Machine-learning estimates, not calculations

When a defect pair of an yttrium atom occupying a zirconium lattice site and a magnesium atom occupying a zirconium lattice site in m-ZrO2 is calculated with surrogate HSE06 hybrid DFT, the binding energy (positive if they attract) (Mg_Zr(-2) + Y_Zr(-1) → Mg_Zr–Y_Zr(-3)) is -0.25 eV.
We ran ML-HSE06 hybrid DFT on a vacancy of Zr next to interstitial Fe in HfZrO4 (Pc) (an ordered alloy) (remark: shallow levels aren't counted) and found that its transition level above valence band (+1/0) is 1.51 eV.
We ran ML-predicted HSE06 hybrid DFT on a defect pair of interstitial nickel and a tellurium atom occupying an oxygen lattice site in MgO (remark: shallow levels aren't counted) and found that its transition level above valence band (+1/0) is 4.08 eV.
We ran estimated HSE06 hybrid DFT on a defect pair of interstitial manganese and interstitial beryllium in ZnO and found that its binding energy (positive if they attract) (Fermi level at the valence band's top) is -2.11 eV.
When Mn_i diffusion in bixbyite Y2O3 (charge state +1) is calculated with surrogate r2SCAN meta-GGA, the migration barrier is 0.91 eV.
When Ge_i diffusion in GaAs (charge state +4) is calculated with surrogate HSE06 hybrid DFT, the migration barrier is 1.7 eV.
We ran estimated HSE06 hybrid DFT on a defect pair of a zinc substitutional and a palladium substitutional in Si and found that its binding energy (positive if they attract) (Pd_Si(0) + Zn_Si(-1) → Pd_Si–Zn_Si(-1)) is 1.36 eV.
When a defect pair of interstitial fluorine and interstitial fluorine in ZnSe is calculated with surrogate HSE06 hybrid DFT (remark: shallow levels aren't counted), the transition level below conduction band (0/-2) is 1.52 eV.
When a defect pair of a tungsten atom occupying a hafnium lattice site and a magnesium atom occupying a hafnium lattice site in ferroelectric orthorhombic HfO2 is calculated with ML-estimated HSE06 hybrid DFT, the binding energy (positive if they attract) (between neutral defects) is 5.14 eV.
When a defect pair of interstitial fluorine and a zirconium atom occupying a boron lattice site in h-BN is calculated with ML-estimated HSE06 hybrid DFT (remark: shallow levels aren't counted), the transition level above valence band (-1/-2) is 5.27 eV.
We ran surrogate HSE06 hybrid DFT on N on C's site next to Pt on C's site in 4H-SiC (P63mc) (remark: shallow levels aren't counted) and found that its transition level below conduction band (0/-1) is 0.65 eV.
When Pt_i diffusion in wurtzite BeO (charge state +2) is calculated with surrogate r2SCAN meta-GGA, the migration barrier is 1.53 eV.